* AlSb(110) on top of hexagonal BN(0001), fit 2: ML-r²SCAN+rVV10 (remark: this method failed a lab check) work of separation 0.2 J/m²
* Pnma Pt2Ge3(100) on P-6m2 WN(0001): ML-r²SCAN+rVV10 (remark: this method failed a lab check) work of separation 4.4 J/m²
* PbTe(100) on top of MgS(100), fit 2: ML-r²SCAN+rVV10 (remark: this method failed a lab check) work of separation 0.4 J/m²
* ScPt(110) on top of AgI(110): ML-r²SCAN+rVV10 (remark: this method failed a lab check) work of separation 1.2 J/m²
* C2/m NbAs2(20-1) on F-43m TbNiSb(110): ML-r²SCAN+rVV10 (remark: this method failed a lab check) work of separation 1.9 J/m²
* CdF2(110) on top of AlN(0001)B, fit 2: ML-r²SCAN+rVV10 (remark: this method failed a lab check) work of separation 2.6 J/m²
* Ag2F(01-11) on top of bcc W(111), fit 4: ML-r²SCAN+rVV10 (remark: this method failed a lab check) work of separation 2.9 J/m²
* Au(100) on top of rhombohedral BaTiO3(11-20): ML-r²SCAN+rVV10 (remark: this method failed a lab check) work of separation 0.8 J/m²
* Rb2S3(110) on top of CuBS2(110): ML-r²SCAN+rVV10 (remark: this method failed a lab check) work of separation 0.3 J/m²
* WTe2(001) on top of LaCuO2(01-12): ML-r²SCAN+rVV10 (remark: this method failed a lab check) work of separation 0.4 J/m²
* La2O2S(0001) on top of Xe(110): ML-r²SCAN+rVV10 (remark: this method failed a lab check) work of separation 0.2 J/m²
* Li(100) on top of LaYO3(001): ML-r²SCAN+rVV10 (remark: this method failed a lab check) work of separation 1.2 J/m²